Estimates, from a fitted model

For each compound: ML-estimated band gap E_g [eV]; ML-estimated enthalpy of formation ΔH_f [eV/atom]
TaO2F0.98Cl0.02: 4.05 -3.19
Cu5Nd2Ba2O10: 1.43 -2.07
Bi8K2S3: 0.51 -0.38
Zr0.62Ti0.38S3 (P2_1/m): 1.47 -1.47
TlCdTe3: 0.74 -0.28
Ni0.1282Cu0.3848Fe2.462O4 (Fd-3m): 1.52 -1.60
Fe0.17Zr0.95Hf0.05Se2: 0.40 -1.42
TiN0.1O1.9: 2.92 -3.16
VTiKSe5: 0.50 -1.05
Ba0.7ZrSr0.3O3: 5.01 -3.68
BaY2Se4: 2.29 -2.25
La2V2BrO9: 3.39 -2.85
EuCd2P1.85Sb0.15 (P-3m1): 1.15 -0.75
HgCr1.8In0.2S4: 1.31 -0.75
PbAgDyO3: 2.60 -2.00
ZrGdLiSe4: 1.42 -1.73
Bi10Te3O24: 2.63 -1.26
AgPS3F6: 3.03 -1.61
Cu1.3Ag0.7SnS3 (Cc): 1.10 -0.38
Ag2ZnGeS4: 2.54 -0.49
TaCu2CsO5: 2.32 -1.92
Pr0.02Cr1.98FeO4: 2.39 -2.14
PbTaNO2: 1.59 -1.76
Na3Li4B7O14: 6.25 -2.59
CaZrB1.85Ga0.15O6 (R-3): 5.87 -3.21
FeBaSO: 1.20 -1.93
HgBrF: 2.97 -1.07
HoH2NO5: 4.65 -1.55
HgS0.8Se0.2: 0.89 -0.23
NaTmW2O8: 4.38 -2.68
Ga0.5Sb0.54As0.46Ir0.5: 0.39 -0.39
LiTaN2: 1.94 -1.21